Estimated by a model fitted to DFT

BAs in F-43m, diffusion of interstitial Ni, zinc-blende, q=+2 by ML-estimated r2SCAN → migration barrier 1.76 eV
Si, vacancy-mediated Cd diffusion on the Si sublattice, q=-2 by ML-predicted r2SCAN → migration barrier 1.92 eV